Properties predicted by machine learning for possibly hypothetical materials (not simulated directly)

film of Fe on InGaAs$_{2}$ (001) | ML-DFT-r2SCAN | areal energy density of the interface: 3.20 J m-2
film of IrO$_{2}$ on ZnTe (001) | ML-DFT-r2SCAN | areal energy density of the interface: -0.77 J m-2
film of Mo$_{8}$P$_{5}$ on CdSe (000$\bar{1}$) | ML-DFT-r2SCAN | areal energy density of the interface: 1.03 J m-2
Zr3In on CdZnTe2(001) | ML-DFT-r2SCAN | areal energy density of the interface: 0.00 J m-2